# Surrogate-model predictions for known or invented materials

ML-r2SCAN run on Ce3S4 in C2/m, neutral S vacancy, S-rich finished: unrelaxed E_form = 4.82 eV
ML-r2SCAN run on Ge3Zn3Ga in Cmmm finished: width of the hyperbolic frequency range = 0.009 eV
ML-r2SCAN+rVV10 run on Bi2Br51Cs17Zr7 in F-43m, T = 300 K finished: CV per unit volume = 1.11 MJ/(m³ K)
ML-r2SCAN run on As2Cu5 in R-3m finished: min. plasma freq. = 4.49 eV
ML-r2SCAN run on ThPd2Ga in P21/m finished: electrical resistivity times electron MFP = 17.1 ×10⁻¹⁶ Ω m²
ML-r2SCAN run on AsLiO6Te in P312 finished: F_vib(200 K) = 71.4 meV per atom
ML-r2SCAN run on La2Nd3Ru2 in C2/c finished: crystallographic density Dx = 7.36 g/cm^3
ML-r2SCAN+rVV10 run on Br8O3P2Sn in P-1, (001) face finished: mean tensile surface stress (τ11 + τ22)/2 = 0.00 N/m
ML-r2SCAN+U+rVV10 run on AgF14Li4Ni3 in R3m finished: frequency of the highest phonon mode = 616 1/cm
ML-r2SCAN run on Al2MoPdRh2Zr2 in P4mm finished: ε2^inter(0.5 eV) = 48
ML-r2SCAN run on As2Ba2Mn2Pt7 in P-6m2 finished: F_vib(1000 K) = -496 meV per atom
ML-r2SCAN run on La3Se3Sn3Ti5 in C2/m finished: negative ratio of transverse to axial strain = 0.257
ML-r2SCAN+rVV10 run on Al2Ba3Pr7 in Cmmm finished: longitudinal sound velocity vL = 2.87 km s⁻¹
ML-r2SCAN+rVV10 run on P4_2/mbc SeO2 (100)/Pca2_1 ZrO2 (100) finished: interface dipole = -0.29 eV
ML-r2SCAN+rVV10 run on LiBa2InS4 in P21/m, at 300 K finished: median group velocity of heat-carrying phonons = 1.97 km s⁻¹
ML-r2SCAN+rVV10 run on MnSe2Tl2 in Ibam finished: minimum lattice contribution to the thermal conductivity = 0.270 W/(m K)